Machine-learning estimates, not calculations

{"formula": "diamond cubic Si", "sg": "Fd-3m", "case": "S on Si's site next to interstitial Mn", "xc": "estimated HSE06", "binding energy, neutral complex from neutral partners [eV]": 1.5}